Estimated by a model fitted to DFT

[surrogate HSE06] monoclinic HfO2 (P21/c), complex of interstitial O and the Ni-on-Hf substitution at nearest-neighbour separation: binding energy (positive if they attract) (between neutral defects) = 1 eV
[ML-estimated HSE06] β-Si3N4, I replacing a N atom beside a C atom occupying a Si site: binding energy in the neutral charge state = 3.8 eV